ML-r²SCAN gives amorphous Si67Y29Ti4 oxide (remark: a learned potential made the glass) an energy of formation per atom of -3.17 eV per atom.
ML-r²SCAN predicts that H-terminated diamond (111) with a WNi4 overlayer has an energy per unit interface area of 1.44 J/m².
ML-r2SCAN+rVV10 predicts that Fm-3m Au(100) on P-4m2 InGaAs2(001) [zincblende (100)] (remark: this method failed a lab check) has an interface separation energy of 1.50 J/m².
ML-r2SCAN+rVV10 with HSE06 band edges gives a TmMg (110) contact on Mg2Ge (111) (remark: this method failed a lab check; 4f levels left out) a barrier height Φ_Bn of -0.05 eV.
ML-r2SCAN+U predicts that Ti3SnNb2O13 in P2/m has a G of 90 GPa.
ML-r2SCAN+rVV10 predicts that Sr4Sb3 in I-43d, cubic has a G of 18.5 GPa.
ML-r2SCAN+rVV10 gives amorphous Fe75H25 at 2.285 g/cm³ (remark: a learned potential made the glass) a ΔE_form of 0.23 eV per atom.
ML-r²SCAN gives BiGaTeO6 in P312, trigonal a formation energy from the elements of -1.48 eV per atom.
ML-r²SCAN predicts that the (110) facet of ordered Mg0.25Hg0.75Te in I-42m, tetragonal has an IP of 5.42 eV.
ML-HSE06 predicts that amorphous Si7Sb4Te71S18 (remark: a learned potential made the glass) has a predicted bandgap without tail states of 1.37 eV.
ML-r2SCAN+rVV10 gives the RhSi (110)/Ti6O (10-10) interface (remark: this method failed a lab check) an interface separation energy of 4.12 J/m².
ML-HSE06+SOC predicts that the In0.9375Al0.0625As0.5625P0.4375/Al0.9375Ga0.0625As heterojunction on InAs(110) (remark: this method failed a lab check) has a conduction band step from the first layer to the second layer of 0.58 eV.
ML-HSE06+SOC predicts that the AlP0.5Sb0.5/In0.8125Al0.1875As0.25P0.75 heterojunction on In0.375Ga0.625As(001) (remark: this method failed a lab check) has a conduction band step from the first layer to the second layer of -0.20 eV.
an ML model of the study of adsorption in HSE06 (starting from r2SCAN's structures) gives the (0001) surface of Sr2Au7Ga12 in P-3 a hydrogen adsorption energy calculated with the HSE06 hybrid functional of 0.06 eV.
ML-r²SCAN gives a neutral vacancy on the antimony sublattice in Pd2HfSb in P63/mmc, hexagonal (Sb-rich) a ΔE_f of 2.29 eV.
ML-HSE06+SOC predicts that the InAs/MgSe heterojunction on InP(001) (remark: this method failed a lab check) has a conduction band step from the first layer to the second layer of 1.22 eV.
ML-r2SCAN with HSE06 band edges gives a carbon-for-arsenic substitution in ZnSnAsP in I212121, orthorhombic (in the growth that favours it most) (remark: further charges may be stable) a defect formation energy E^f for a mid-gap Fermi level of 2.32 eV.
ML-r2SCAN+rVV10 predicts that C24H20N2O6 in P-1, triclinic has an effective mass of a hole (m*_h) of 8.4 m_e.
ML-r²SCAN predicts that In2AsP (001) with a Rh2Si overlayer has an energy per unit interface area of 0.89 J/m².
ML-r²SCAN predicts that Ba2Mo2Si in C2/c, monoclinic has a formation energy from the elements of -0.02 eV per atom.
ML-PBEsol predicts that the (11-21) facet of In2Ge4Bi8Rh5Au2 in P63/mmc, hexagonal has an electron work function of 4.26 eV.
ML-r²SCAN gives Na2Ca3Be3H14 in Pnma, orthorhombic an effective mass of a hole (m*_h) of 2.01 m_e.
ML-r2SCAN+rVV10 predicts that the (10-10) surface of Cs4AsO3 in P-3m1 has an electron work function of 1.83 eV.
ML-r2SCAN+rVV10 with HSE06 band edges predicts that CuGaSe2 (110) with a Sr3SiO (100) overlayer has a valence band step from the substrate to the film of 0.81 eV.
ML-r²SCAN predicts that the (10-1) facet of Nd2TiVO6 in P21/c, monoclinic (remark: 4f levels left out) has an IP of 3.14 eV.
ML-r2SCAN with hybrid band edges predicts that a-Lu0.6Mg0.4O1.3 on a 4H-SiC substrate (remark: a learned potential made the glass; this method failed a lab check) has an electron tunneling barrier of 0.00 eV.
ML-r2SCAN with HSE06 band edges predicts that a vacancy on the zinc sublattice in Zn2PN3 in P63mc, hexagonal (remark: further charges may be stable) has an acceptor ionization energy (0/-) of 0.60 eV.
ML-r²SCAN predicts that Y3RhIr2InSn2 in Amm2, orthorhombic has an intrinsic resistivity at 300 K of 61 uOhm cm.
ML-r2SCAN with HSE06 band edges gives an arsenic-for-phosphorus substitution in BeZnSi2P4 in I-4, tetragonal (in the growth that favours it most) (remark: further charges may be stable) a defect formation energy E^f for a mid-gap Fermi level of 0.12 eV.
ML-r2SCAN+rVV10 predicts that C12H14N2O8S2 in P21/c, monoclinic has a bulk modulus K of 16.3 GPa.
ML-r2SCAN with HSE06 band edges gives a phosphorus interstitial in InP in C2/m, monoclinic (remark: further charges may be stable) an acceptor ionization energy (0/-) of 1.04 eV.
ML-r2SCAN+rVV10 gives Ti32.2Al5.7O40.4N21.7 glass (remark: a learned potential made the glass) a ΔE_form of -2.61 eV per atom.